# Surrogate-model predictions (not simulated directly)

LiSiC2 (space group #88)
functional: ML-DFT (PBEsol)
predicted band gap: 1.33 eV

La8RuAu5 (space group #82)
functional: ML-r2SCAN meta-GGA
predicted band gap: 0.00 eV

Ag2MgSiSe2S2 (space group #31)
functional: ML-r2SCAN meta-GGA
predicted band gap: 1.71 eV

Y3TiTaO9 (space group #4)
functional: ML-r2SCAN meta-GGA
predicted band gap: 3.74 eV

Er4Co3Cu2GeO10 (space group #2)
functional: ML-r2SCAN+U
remark: 4f levels left out
predicted band gap: 1.60 eV

Te2Li2S (space group #166)
functional: ML-r2SCAN meta-GGA
predicted band gap: 0.00 eV

Be3InAsTe3 (space group #25)
functional: ML-r2SCAN+rVV10
predicted band gap: 1.42 eV

Li4PbSrO6 (space group #5)
functional: ML-r2SCAN meta-GGA
predicted band gap: 2.03 eV

K2TlInCl6 (space group I4/mcm)
functional: ML-r2SCAN meta-GGA
predicted band gap: 3.78 eV

Al2AsP (space group #156)
functional: ML-r2SCAN+rVV10
predicted band gap: 1.90 eV

AgGa2Al3 (space group #12)
functional: ML-r2SCAN meta-GGA
predicted band gap: 0.00 eV

CuAl31As31At (space group #160)
functional: ML-r2SCAN meta-GGA
predicted band gap: 1.34 eV

Al4Ga3Ge4As5SeS3 (space group #2)
functional: ML-r2SCANh
predicted band gap: 1.45 eV

In2FeSbO8 (space group #65)
functional: ML-r2SCAN+U
predicted band gap: 0.12 eV

Ca2InSbN (space group #115)
functional: ML-r2SCAN meta-GGA
predicted band gap: 0.00 eV

HfPt5Zn4 (space group #123)
functional: ML-r2SCAN meta-GGA
predicted band gap: 0.00 eV

Ti5CoGa2 (space group #139)
functional: ML-r2SCAN meta-GGA
predicted band gap: 0.00 eV

SrCu4Ge (space group #4)
functional: ML-r2SCAN meta-GGA
predicted band gap: 0.00 eV

La3NdCu12Se12 (space group #160)
functional: ML-r2SCAN meta-GGA
remark: 4f levels left out
predicted band gap: 1.13 eV

Ba2EuPbMn3O10 (space group Cmc21)
functional: ML-r2SCAN meta-GGA
predicted band gap: 0.05 eV

Cs2ZnCd4I6Cl6 (space group P213)
functional: ML-r2SCAN meta-GGA
predicted band gap: 3.07 eV

Sr3CdCu6Te2Se6 (space group #5)
functional: ML-r2SCAN+rVV10
predicted band gap: 0.46 eV

Sr14Nb4Cu3As6O42 (space group #225)
functional: ML-r2SCAN+U
predicted band gap: 1.29 eV

Cr2Ni3AsP5 (space group I4/mmm)
functional: ML-r2SCAN meta-GGA
predicted band gap: 0.00 eV